compound, space group, method, remark, excess of the least direct gap over the band gap by DD-r2SCANH [eV]
ordered Hf₀.₂₅Zr₀.₇₅Se₀.₅S₁.₅, P-3m1, ML-DD-r2SCANH with spin-orbit coupling, -, 0.446
Rb₃TiOF₅, I4mm, ML-DD-r2SCANH with spin-orbit coupling, -, 0.022
KSc(SO4)2, P-3m1, ML-DD-r2SCANH with spin-orbit coupling, -, 0.019
sodium yttrium sulfide (NaYS₂), R-3m, ML-DD-r2SCANH, -, 1.012
K₃CaMg₂H₉, P-3m1, ML-DD-r2SCANH with spin-orbit coupling, -, 0.367
NaBa2Sr2SiS4, I-4, ML-DD-r2SCANH with spin-orbit coupling, -, 0.059
Ni₃Ti₂O₇, Ibam, ML-DD-r2SCANH, -, 0.033
bismuth selenobromide (BiSeBr), Pmmn, ML-DD-r2SCANH with spin-orbit coupling, -, 0.028
CaIn₂Ag₄SnSe₃S₅, Cc, ML-DD-r2SCANH with spin-orbit coupling, -, 0.000
B3GaO6, Ia-3, ML-DD-r2SCANH with spin-orbit coupling, -, 0.059
LaY3TaAuO10, P-3m1, ML-DD-r2SCANH with spin-orbit coupling, -, 0.053
Sr5Ca3ZnAs6O24, R3m, ML-DD-r2SCANH with spin-orbit coupling, -, 0.002
BeGa2Se4, I-4, ML-DD-r2SCANH with spin-orbit coupling, -, 0.000
BaAgAlSi₂S₇, P3₁, ML-DD-r2SCANH with spin-orbit coupling, -, 0.124
dicalcium hexaborate (Ca₂B₆O₁₁), Pnnm, ML-DD-r2SCANH, -, 0.067
Hg10(O2)(RbO4)6, P1, ML-DD-r2SCANH, -, 0.043
HoSb₃O₉, C2/c, ML-DD-r2SCANH with spin-orbit coupling, 4f levels left out, 0.014
GeSi₂, P4₂/ncm, ML-DD-r2SCANH, -, 0.187
CdZn₂Te₃, Cmc2₁, ML-DD-r2SCANH with spin-orbit coupling, -, 0.000
K₂ZnGeSe₄, I-42m, ML-DD-r2SCANH with spin-orbit coupling, -, 0.182
lithium orthothiosilicate (Li₄SiS₄), Cc, ML-DD-r2SCANH with spin-orbit coupling, -, 0.025
Ca2Al6O11, Pnnm, ML-DD-r2SCANH, -, 0.003
C₁₃H₈AuN₃S₂, C2, ML-DD-r2SCANH with spin-orbit coupling, -, 0.070
Mg₂SnS₃, Fdd2, ML-DD-r2SCANH with spin-orbit coupling, -, 0.040
orthorhombic La₂TiO₅, -, ML-DD-r2SCANH with spin-orbit coupling, -, 0.037
Cs₂Pt(BrO₃)₆, R-3, ML-DD-r2SCANH with spin-orbit coupling, -, 0.013
ordered Sn₅Zr₂.₅Ti₀.₅O₁₆, P2, ML-DD-r2SCANH with spin-orbit coupling, -, 0.020
Y2Bi2O7, P21, ML-DD-r2SCANH with spin-orbit coupling, -, 0.042
NaCdZnAlSe₄, I-4, ML-DD-r2SCANH with spin-orbit coupling, -, 0.001
P4Te2SeS3, Pmc21, ML-DD-r2SCANH with spin-orbit coupling, -, 0.083
SrGeTe₂, R-3m, ML-DD-r2SCANH with spin-orbit coupling, -, 0.034
KCu₂VSe₄, Ama2, ML-DD-r2SCANH with spin-orbit coupling, -, 0.049